ML estimates for materials that may not exist.

ML-r2SCAN+U gives a (023)-oriented GeO$_4$Se surface (Cmcm) a half the trace of the surface stress tensor (tensile positive) of 0.33 N/m. ML-r²SCAN predicts that F$_6$HfPd (P4/nmm) has a m* of holes parallel to the (001) plane of 10.1 m₀. ML-r²SCAN gives Au$_4$HfZn$_2$ (C2/m) (remark: probably metallic, and in good metals electrons carry most of the heat) a glass limit of κ$_{lat}$ of 0.552 W m-1 K-1. ML-HSE06 gives La$_5$NP$_4$ (I4) a predicted band gap including spin-orbit coupling of 0.26 eV.